These calculated values have been blurred a little, so none is exact

- monoclinic HfO2, first-neighbour pair formed by one Nb atom in place of a host Hf atom and substitutional Sn on the Hf site: approximate HSE06 binding energy (positive if they attract) (Fermi level at the conduction band's bottom) -0.15 eV